Estimates, from a fitted model

ML-estimated highest phonon frequency [cm-1]
Na3PBr6 = 341
vanadium iron sulfide V3FeS9 = 460
strontium praseodymium ruthenium sulfide Sr3PrRu2S9 = 413
K0.99Ca0.01FeMn0.02Zn0.01S1.98 = 406
HgZnP2S7 = 614
CaS0.99O0.01 = 242
niobium nickel telluride Nb2Ni4Te9 = 267
Er25Ni49P33 = 383
praseodymium aluminum tungsten oxide Pr6Al6WO21 = 810
Rb-Sc-Fe compound RbScFe2 = 340
osmium fluoride OsF4 = 694
AgAsC2 = 1546
lithium sodium cobalt oxide Li0.0924Na0.0276CoO2 = 787
hexagonal Nd3Mo(BrO2)3 (P63/m, hexagonal) = 759
Hg2TeSe4 = 241
Rb2Ge2Pd = 369
Na2KPLi6N6 = 1019
Ga2FeSe0.75S3.25 = 399
NaHf2GaTe6 = 222
Li9CrBiNO6 = 780
tetragonal lanthanum tin germanide LaSnGe (I41md, tetragonal) = 207
strontium gallium fluoride SrGaF5 = 606
aluminum tantalum sulfide AlTa4S8 = 490
Mn4V2O9 = 839
Ru-Ag compound RuAg2 = 209
lithium yttrium potassium oxide LiYK4O4 = 546
Zn3Ga2Hg2Te8 = 212
sodium lithium sulfide NaLiS = 377
CaY2S2ClF7 = 651
CaFeSbP2O7 = 1112
palladium oxide Pd2O = 505
Gd-Zn-Mn compound GdZnMn = 207